Estimated by a model fitted to DFT

Calculations on Cu3Au(111) on LaAlO3(10−10) (rhombohedral perovskite structure) with ML-r2SCAN+rVV10 (remark: this method failed a lab check: a work of adhesion's change between two substrates) yield an ideal work of separation (W_sep) of 0.88 J/m2.

With ML-r2SCAN+rVV10, we obtain for Fm-3m Ac(111) grown on P-3m1 Ta2C(0001) a separation work of 2.78 J/m2.

With ML-r2SCAN+rVV10, we obtain for P21/m TaS3(10-2) on P-6m2 NbN(10-10) a separation work of 0.35 J/m2.

Calculations on I4/mmm WSi2(110) grown on Pna21 ZnCl2(110) with ML-r2SCAN+rVV10 (remark: this method failed a lab check: work of separation) yield a separation work of 0.97 J/m2.

With ML-r2SCAN+rVV10, we obtain for Fm-3m YP(100) grown on Pm-3m HoMg(100) a separation work of 1.63 J/m2.

Calculations on P4/mmm CoPt(100) grown on Fm-3m HgF2(110) with ML-r2SCAN+rVV10 (remark: this method failed a lab check: work of separation) yield a separation work of 2.45 J/m2.

With ML-r2SCAN+rVV10, we obtain for Fm-3m LaMg3(100) grown on Fd-3m Si(100) (remark: this method failed a lab check: work of separation) a separation work of 2.62 J/m2.

With ML-r2SCAN+rVV10, we obtain for Cmcm CrB(021) grown on I4/mmm NbGa3(101) a separation work of 4.42 J/m2.